Calculated results with some random noise added

| Formula | System | Functional | Remark | Complex binding energy for Cl_{O} (q = +1) + Va_{Al} (q = 0) → (Cl_{O}-Va_{Al}) (q = +1) (positive if bound) [eV] |
|---|---|---|---|---|
| sapphire (Al2O3) | vacant Al site complexed with Cl on the O site | approximate HSE06 hybrid DFT | Cl_O–v_Al can rearrange into a lower defect; v_Al can rearrange into a lower defect | 2.85 |